ML-r2SCAN predicts that the (001) facet of GaC (Pnma) has a workfunction of 4.24 eV.
ML-r2SCAN predicts that the (110) surface of Mn4Cd4N7 (I4mm) has a workfunction of 4.02 eV.
ML-r2SCAN predicts that a dilute Se impurity in ω-hafnium metal has a solution energy relative to the elemental solute of -0.39 eV.
ML-r2SCAN predicts that a neutral Ni vacancy in NiRuAl2 (P4/mmm) (Ni-rich) has a formation energy of 1.67 eV.
ML-r²SCAN+rVV10 gives the (01$\bar{1}$) facet of ordered Cs$_{1.2}$Na$_{0.8}$WO$_{3}$F$_{4}$ (P$\bar{1}$) a surface energy σ of 0.25 J/m2.
ML-r²SCAN with HSE06 band edges predicts that a zinc-on-zirconium antisite (ZnZr) in zinc zirconate (ZnZrO$_{3}$) (Pnma) (in the growth regime where the defect forms most readily) (remark: further charges may be stable) has a formation energy for E$_{F}$ in the middle of the band gap of 0.42 eV.
ML-r2SCAN gives the (100) facet of Zn$_{2}$Al$_{3}$ (P4/m) a workfunction of 4.21 eV.
ML-r²SCAN with hybrid band edges gives the a-La$_{0.8}$Y$_{0.2}$O$_{1.5}$/Si interface (remark: a learned potential made the glass; this method failed a lab check) a conduction band offset (barrier for electrons) of 1.76 eV.
ML-r2SCAN gives the (10$\bar{1}$1) facet of Ca$_{3}$Tl$_{4}$Ge$_{2}$ (P$\bar{3}$m1) a workfunction of 3.33 eV.
ML-r²SCAN+rVV10 gives the (11$\bar{2}$3) facet of Mg$_{5}$Mn$_{3}$O$_{8}$ (R$\bar{3}$m) a VBM depth below vacuum of 3.47 eV.
ML-r²SCAN with HSE06's shift predicts that amorphous Fe49Zr32Ba19 oxide (remark: a learned potential made the glass; this method failed a lab check) has a predicted optical band gap (Tauc) of 4.36 eV.
ML-r²SCAN+rVV10 with HSE06 band edges gives Pbcn W2C(101) on F-43m AlSb(100), fit 2 (remark: this method failed a lab check) a Schottky barrier to the conduction band of 1.03 eV.